Properties predicted by machine learning:

ZnBe2Te3 (Imm2), (100) surface; ML-r2SCAN+U; E_vac − E_VBM: 5.57 eV
ordered Ga1.5Al0.5O3 (P2_1/m), (001) surface; ML-r2SCAN+D4; E_vac − E_VBM: 7.53 eV
Sm2ThSiO4N2 (Cmc2_1), (110) surface; ML-DFT-r2SCAN (remark: 4f levels left out); E_vac − E_VBM: 4.40 eV
MgBr2 (P6_3/mmc), (11-23) surface; ML-r2SCAN+rVV10; E_vac − E_VBM: 7.29 eV